These calculated values have been blurred a little, so none is exact.

The approximate HSE06 value of the binding energy Eb (neutral defects, > 0 is attractive) for a defect pair of substitutional Hf on the Y site and substitutional Al on the Y site (Hf_Y–Al_Y) in bixbyite Y2O3 is about 0.1 eV.
The approximate PBE0 result for the binding energy Eb (P_Ge• + V_O•• → (P_Ge–V_O)•••, > 0 is attractive) of P on Ge's site next to a vacancy of O in alpha-quartz GeO2 (P3121) (remark: P_Ge–v_O(+3) has rearranged away from the named sites; P_Ge–v_O(+3) may not be converged) is about -0.40 eV.
What does approximate r²SCAN give for the ΔG_seg (bulk → GB) of osmium in gold at 900 K? about -0.22 eV.
Property: hole barrier from BiPO4 into Sb2TeSe2; system: a BiPO4 (0001)/Sb2TeSe2 (0001) stack; approximate r²SCAN+rVV10 with HSE06 band edges value: -3.6 eV.
Within approximate r²SCAN, the hole barrier from Ge into Si0.25Ge0.75 for the interface of Ge on Si0.25Ge0.75(001) (remark: the alloy is an ordered stand-in) comes to about 0.0 eV.
Density functional theory with approximate HSE06 puts the binding energy Eb (neutral defects, > 0 is attractive) for a defect pair of substitutional Na on the Mg site and substitutional Na on the Mg site (Na_Mg–Na_Mg) in periclase (MgO) at about 0.60 eV.
For a defect pair of a Si vacancy and substitutional Al on the Si site (V_Si–Al_Si) in 4H-SiC (remark: Al_Si–v_Si(0) can rearrange into a lower defect; Al_Si–v_Si can rearrange into a lower defect; v_Si can rearrange into a lower defect), the binding energy Eb (EF at the VBM, > 0 is attractive) expected from approximate HSE06 is 0.60 eV.
When monolayer BiOCl on a Cu (111) electrode is treated with approximate r²SCAN+rVV10, the unrelaxed W_sep is about 0.65 J/m2.
For vacancy-assisted diffusion of substitutional Pd on W sites in bcc W, the approximate r²SCAN vacancy formation energy (VFE) is about 3.74 eV.
Property: (2+/+) double donor level below the conduction band; system: Mo on In's site next to Zn on In's site in bixbyite In2O3 (Ia-3); approximate HSE06 value: about 0.38 eV.
For a defect pair of substitutional Zr on the Al site and substitutional Cl on the O site (Zr_Al–Cl_O) in sapphire (Al2O3), the binding energy Eb (EF at the VBM, > 0 is attractive) at the approximate HSE06 level of theory is about -0.2 eV.
The approximate r²SCAN+rVV10 with HSE06 band edges data give the hole barrier from Zn2SnO4 into TiS3 for a Zn2SnO4 (010) [spinel (110)]/TiS3 (001) stack as -0.20 eV.
The ΔG_seg (bulk → GB) for nickel in molybdenum at 550 K, according to approximate r²SCAN, is -1.24 eV.
System: a defect pair of interstitial H and substitutional Ca on the Al site (H_i–Ca_Al) in wurtzite AlN; functional: approximate HSE06; metastable (-/2-) double acceptor level below the conduction band: about 2.3 eV.
Method: approximate HSE06; property: interfacial segregation energy (Ge bulk reference); structure: indium occupying the germanium site at the interface of GaAs grown on (001)-oriented germanium (at a coverage of 1.55 × 10¹⁴ atoms cm⁻²); value: -0.7 eV.
The approximate HSE06 binding energy Eb (neutral defects, > 0 is attractive) for C on As's site next to Zn on Ga's site in CuAu-I ordered InGaAs2 (P-4m2, an ordered alloy) is -0.4 eV.
